Estimates, from a fitted model

For each compound: ML-estimated bulk modulus [GPa]; ML-estimated room-temperature thermal conductivity [W/m·K]; ML-estimated melting point [K]
Te₀.₉S₀.₁, 20.0, 1.25, 647
Fd-3m CuIn₂Te₄, 32.6, 1.54, 924
Fd-3m Ir₂KO₆, 136, 5.8, 1367
Al0.77Ga0.23P, 88, 26.9, 2052